Estimates, from a fitted model

For each compound: ML-estimated fusion temperature [K]; ML-estimated thermal conductivity [W/(m K)]; ML-estimated volume per atom [Å³]; ML-estimated bulk modulus [GPa]
strontium molybdenum selenide SrMoSe₃, 1400 1.15 23.9 54
NI₃, 310 1.11 36.8 8
copper indium aluminum telluride CuIn₀.₁₃Al₀.₈₇Te₂, 1200 3.36 27.3 51
intermetallic BeAl, 1200 129 12.26 90
cesium neodymium fluoride Cs₃NdF₆ (Fm3̄m, no. 225), 1200 0.91 24.3 28
intermetallic TbMg₂Ni₉, 1500 22.1 13.37 140
MnInGaGeSe₆, 1100 1.26 25.9 37
NbTe₃F₁₇, 470 0.81 15.61 16
Sn2Si5, 1100 24.7 23.5 77
yttrium(III) telluride (Y₂Te₃), 1800 1.69 33.5 39
Gd₀.₉₆Eu₀.₀₄S₁.₀₀₇O₀.₀₁₅ (Fm3̄m, no. 225), 2500 11.8 21.8 100
CoAlCl4, 640 1.63 24.1 16
RbGaBr4 (Pnma), 570 0.56 35.8 11
NaMg₆H₂N₅, 1200 4.70 12.38 67
intermetallic PdBa, 1200 1.37 30.4 36
Tl₂Ge(AsS₃)₂, 710 0.67 25.3 22
niobium tantalum sulfide Nb₀.₂₃Ta₀.₇₇S₂, 1600 10.3 19.41 56
As₅Pd₂, 990 10.1 18.80 110
lithium cobalt silver fluoride LiCo₂Ag₂F₇, 940 1.14 12.29 71
Cd4Te3S, 1300 2.04 31.0 47
sodium tetrathiotantalate (Na₃TaS₄), 1100 1.13 22.9 24
Co5Si3 (P63/mcm), 1600 11.3 11.11 210
rubidium lutetium oxide Rb₂Lu₄O₇, 2200 2.27 15.74 100
sodium gallium oxide NaGa₃O₅, 1600 6.8 12.36 90
Na8PbO6 (R-3), 1200 3.49 13.72 57
CdZn₄SeS₄, 1700 3.91 21.3 71
Ta3N2, 2800 23.8 12.27 310
Eu₄Si₄Bi₂O₁₇, 1700 3.40 13.25 130
lanthanum silver bromide LaAg₂Br₅, 760 0.341 28.5 27
tantalum silicide TaSi₄ (I4/mmm, no. 139), 1800 32.2 14.64 160
Rb₃Ca₃HI₁₀, 760 0.53 40.9 13
Ga2Ni3Se2 (R-3m), 1000 10.0 15.54 80